Every entry in this file is a machine-learned estimate of what the listed functional would return, not a calculated or measured result. Some random noise has been added.

System: Co(0001) on TaN-terminated ε-Fe2N-structured Ta2N(-12-11) with P at a dose of 6.9e14 cm^-2 where the two meet (remark: not checked against measurements); functional: ML-predicted r2SCAN meta-GGA; relaxed work of separation (cost per unit area of detaching the film, with the impurity on the more favourable face): about 3.9 J/m^2.
For Ta at an interstitial site at the SiGe(100) face beneath a layer of ScB2 (relaxed from COD 1510831) (remark: an idealized interface), the energy of segregation (dopant at the optimal interface site minus dopant in the semiconductor) expected from ML-predicted r2SCAN meta-GGA is about -2.32 eV.
The table lists the ML-predicted r²SCAN+rVV10 relaxed adhesion energy (work per area to split the interface, minimized over which surface keeps the impurity) for the Ir(111)/antifluorite-structured Na2O(111) interface after the addition of an amount of F equivalent to 0.67 ML (remark: this method failed a lab check: a work of adhesion's change between two substrates) as about 1.2 J/m^2.
Method: ML-predicted r2SCAN meta-GGA; property: interfacial work of separation (both surfaces relaxed, impurity retained by the one that binds it more strongly); structure: the Ag(001)/ζ-Fe2N-structured W2C(111) boundary decorated with 4.1 atoms/nm² of O (remark: not checked against measurements); value: 0.55 J/m^2.
For one Bi atom in place of a host Ge atom at the plane of contact between alpha-FeSi2 and Ge(100) (remark: an idealized interface), we find the ML-predicted r2SCAN meta-GGA segregation energy (best interface site versus semiconductor bulk, negative values favour pile-up) to be -1.98 eV.
